Estimates for ideal, clean interfaces

crystal & functional & remark & result \\
\hline
I4/mmm NbGa3(101) on Pm-3m ZrRh3(100) & estimated r²SCAN+rVV10 & - & separation work 4.25 J m-2 \\
AgInSe$_{2}$(110) (I$\bar{4}$2d)/CsAuCl$_{3}$(112) (I4/mmm) stack & estimated r²SCAN+rVV10 & - & separation work 0.32 J m-2 \\
Zr$_{5}$Si$_{3}$(10$\bar{1}$0) (P6$_{3}$/mcm)/Hf(10$\bar{1}$1) (P6$_{3}$/mmc) stack & estimated r²SCAN+rVV10 & - & separation work 3.7 J m-2 \\
InSb(100) (F$\bar{4}$3m)/BaS(100) (Fm$\bar{3}$m) stack & estimated r²SCAN+rVV10 & - & separation work 0.61 J m-2 \\
Ta-terminated tungsten carbide-structured TaN(10$\bar{1}$2)–Li(110) interface & estimated r²SCAN+rVV10 & this method has passed no lab check, and failed one on pairs that react & ideal work of separation (W$_{sep}$) 2.22 J m-2 \\
ThRh$_{3}$(100) (Pm$\bar{3}$m)/Rb$_{2}$Se$_{3}$(010) (Cmc2$_{1}$) stack & estimated r²SCAN+rVV10 & this method failed a lab check: work of separation & separation work 2.1 J m-2 \\
Ta(111) (Im$\bar{3}$m)/TlSbTe$_{2}$(01$\bar{1}$2) (R$\bar{3}$m) stack & estimated r²SCAN+rVV10 & this method failed a lab check: work of separation & separation work 3.14 J m-2 \\
Ru(10$\bar{1}$1) (P6$_{3}$/mmc)/NbRu(101) (P4/mmm) stack & estimated r²SCAN+rVV10 & - & separation work 5.98 J m-2 \\
rhombohedral KSmS2(10-11) on top of tetragonal Cu2ZnGeS4(110) & estimated r²SCAN+rVV10 & - & separation work 0.6 J m-2 \\
SrMg$_{2}$As$_{2}$(0001) (P$\bar{3}$m1)/SiC(110) (F$\bar{4}$3m) stack & estimated r²SCAN+rVV10 & - & separation work 1.19 J m-2 \\
P63/mmc AuSn(0001) on P4/nmm SmSF(001) & estimated r²SCAN+rVV10 & this method failed a lab check: work of separation & separation work 0.86 J m-2 \\
Nb$_{2}$AlC(0001) (P6$_{3}$/mmc)/GaGeTe(0001) (R$\bar{3}$m) stack & estimated r²SCAN+rVV10 & this method failed a lab check: work of separation & separation work 1.63 J m-2 \\
P4/mmm TiAlN2(001) [rock salt (100)] on R-3m Bi(0001) & estimated r²SCAN+rVV10 & - & separation work 0.99 J m-2 \\
Cu$_{2}$S(101) (P4$_{3}$2$_{1}$2)/AlAs(100) (F$\bar{4}$3m) stack & estimated r²SCAN+rVV10 & - & separation work 1.25 J m-2 \\
NiB(010) (Cmcm)/Ta(100) (Im$\bar{3}$m) stack & estimated r²SCAN+rVV10 & - & separation work 4.57 J m-2 \\
Sr$_{2}$Nb$_{5}$O$_{9}$(001) (P4/mmm)/Hf$_{2}$Si(101) (I4/mcm) stack & estimated r²SCAN+rVV10 & - & separation work 2.12 J m-2 \\